Q: What does ML-r2SCAN give for Re4V5 [I4/mmm, #139]?
A: The plasma frequency is 5.3 eV.

Q: What does ML-r2SCAN give for PSc3Cu2 [P6_3/mmc, #194]?
A: The plasma frequency is 2.7 eV.

Q: What does ML-r2SCAN give for InFe2Sc [P6_3/mmc, #194]?
A: The plasma energy in r2SCAN is 2.9 eV.

Q: What does ML-r2SCAN give for Ga4FeTc3 [P4/mmm, #123]?
A: The plasma frequency is 3.9 eV.

Q: What does ML-r2SCAN give for PtFe6Zn9La [Cm, #8]?
A: The plasma frequency is 3.1 eV.

Task: estimate the ML-r2SCAN result for Pd15As2 [R-3, #148].
Answer: plasma frequency 3.0 eV

Task: estimate the ML-r2SCAN result for Sc4FeRu3 [I4/mmm].
Answer: plasma frequency 4.4 eV

Task: estimate the ML-r2SCAN result for AlSr4Ge [C2/c, #15].
Answer: plasma frequency 1.9 eV

Q: What does ML-r2SCAN give for Al2Au2Zr [Pbcm, #57]?
A: The plasma frequency is 3.3 eV.

Task: estimate the ML-r²SCAN+rVV10 result for Y5Te4Se [I4/m, #87].
Answer: plasma frequency 3.9 eV

Task: estimate the ML-r2SCAN result for Cu6PtSb [Pm-3].
Answer: plasma frequency 4.9 eV

Task: estimate the ML-r2SCAN result for Au2La13 [P-1, #2].
Answer: plasma frequency 1.8 eV

Q: What does ML-r2SCAN give for InZnMg3 [C2/m, #12]?
A: The plasma frequency is 6.7 eV.

Task: estimate the ML-r2SCAN result for Au7Pd2Cu3 [R-3m, #166].
Answer: plasma frequency 6.7 eV

Task: estimate the ML-r2SCAN result for Mg8V5Si5Sn2Se8 [Pmmm, #47].
Answer: plasma frequency 1.8 eV

Q: What does ML-r2SCAN give for Zr4PdSe2 [Cmcm]?
A: The plasma frequency is 2.7 eV.

Task: estimate the ML-r2SCAN result for Ni9Dy5P7 [P-6, #174].
Answer: plasma frequency 1.8 eV

Q: What does ML-r2SCAN give for Pb4AuPt3 [P-3m1, #164]?
A: The plasma frequency is 5.5 eV.

Task: estimate the ML-r2SCAN result for InPt2Y6 [Immm, #71].
Answer: plasma frequency 1.6 eV

Q: What does ML-r2SCAN give for FeCo3Ni9Ru3Au8 [P-3m1]?
A: The plasma frequency is 4.3 eV.

Task: estimate the ML-r2SCAN result for Sn2PdMgSr [I-4m2, #119].
Answer: plasma frequency 4.4 eV

Q: What does ML-r2SCAN give for Cu5Pt6P [C2/m, #12]?
A: The plasma frequency is 4.9 eV.

Q: What does ML-r2SCAN give for GaPtHfSm [P4mm, #99]?
A: The plasma frequency is 4.0 eV.

Task: estimate the ML-r2SCAN result for Zn3Pd4MgBa2 [P-4m2, #115].
Answer: plasma frequency 4.0 eV

Q: What does ML-r2SCAN give for PtMg3 [I4/mmm, #139]?
A: The plasma frequency is 6.3 eV.

Task: estimate the ML-r2SCAN result for AlPt2Ce4 [C2/m, #12].
Answer: plasma frequency 2.0 eV

Task: estimate the ML-r2SCAN result for Y2CuAu [P21/m].
Answer: plasma energy in r2SCAN 3.3 eV

Q: What does ML-r2SCAN give for MoAl22Nb2Ti3Ca2 [R3m, #160]?
A: The plasma frequency is 2.3 eV.

Q: What does ML-r2SCAN give for GaBaAs [P6_3/mmc, #194]?
A: The plasma frequency is 1.2 eV.

Task: estimate the ML-r2SCAN result for Au4MgLa2Si3 [P2_12_12_1, #19].
Answer: plasma frequency 3.3 eV

Task: estimate the ML-r2SCAN result for Ni3Co2Mn [Pmmm, #47].
Answer: plasma frequency 6.1 eV

Q: What does ML-r2SCAN give for Zn3Rh2Pt [P4/mmm, #123]?
A: The plasma energy in r2SCAN is 6.2 eV.